These calculated values have been blurred a little, so none is exact

Compound, System, Functional, Remark, Result
wurtzite GaN, C on N's site next to P on N's site, approximate HSE06, -, pair binding energy at total charge -1 -0.16 eV
monoclinic HfO2, Si_Hf-Zr_Hf complex, approximate HSE06, -, pair binding energy (Si_Hf(0) + Zr_Hf(0) → Si_Hf–Zr_Hf(0)) 0.51 eV
α-Al2O3, Cl_O-Cl_O complex, approximate HSE06, -, binding energy when E_F lies at the valence band's top 0.21 eV
"crystalline InGaZnO4, with Ga and Zn ordered in rows", W on the In sublattice in the first coordination shell of the Ga-on-Zn substitution, approximate HSE06, -, defect-pair binding energy for Ga_Zn(+1) + W_In(+2) → Ga_Zn–W_In(+3) -0.48 eV
monoclinic ZrO2, C substituting for O as a nearest neighbour of the Nb-on-Zr substitution, approximate HSE06, -, binding energy (positive if they attract) (between neutral defects) 1.63 eV
alpha-BeO, complex of Li at a Be site and a H atom at an interstitial site, approximate HSE06, -, association energy for Li_Be(0) + H_i(+1) → Li_Be–H_i(+1) 0.16 eV
β-Ga2O3, first-neighbour pair formed by a single Zn atom replacing Ga and Be on the Ga sublattice, approximate HSE06, the host may rearrange around Be_Ga–Zn_Ga(+1), binding energy (positive if they attract) (Be_Ga(0) + Zn_Ga(+1) → Be_Ga–Zn_Ga(+1)) 0.91 eV
4H-SiC, first-neighbour pair formed by substitutional C on the Si site and the Si-on-C substitution, approximate HSE06, -, charge-neutral pair binding energy 3.07 eV